Learned estimates of DFT results for real and hypothetical materials (not first-principles results).

[ML-r2SCAN+rVV10] stack of two ZrTe2 monolayers (remark: this method failed a lab check): work of separation = 0.323 J/m²
[ML-r2SCAN+rVV10] bilayer Ca3Zn2O4Br2 (remark: this method failed a lab check): work of separation = 0.305 J/m²
[ML-r2SCAN+rVV10] bilayer TcAg2Cl6 (remark: this method failed a lab check): work of separation = 0.239 J/m²
[ML-r2SCAN+rVV10] stack of two Ir2SeO6 monolayers (remark: this method failed a lab check): work of separation = 0.469 J/m²
[ML-r2SCAN+rVV10] bilayer CrS2 (remark: this method failed a lab check): work of separation = 0.387 J/m²
[ML-r2SCAN+rVV10] stack of two Co(OH)2 monolayers (remark: this method failed a lab check): work of separation = 0.621 J/m²
[ML-r2SCAN+rVV10] stack of two RuOCl2 monolayers (remark: this method failed a lab check): work of separation = 0.270 J/m²
[ML-r2SCAN+rVV10] bilayer HfCl2 (remark: this method failed a lab check): work of separation = 0.256 J/m²
[ML-r2SCAN+rVV10] stack of two IrNiTe4 monolayers (remark: this method failed a lab check): work of separation = 0.747 J/m²
[ML-r2SCAN+rVV10] stack of two Ta2MoS6 monolayers (remark: this method failed a lab check): work of separation = 0.368 J/m²
[ML-r2SCAN+rVV10] stack of two HfSiS4 monolayers (remark: this method failed a lab check): work of separation = 0.266 J/m²
[ML-r2SCAN+rVV10] bilayer CrOCl (remark: this method failed a lab check): work of separation = 0.238 J/m²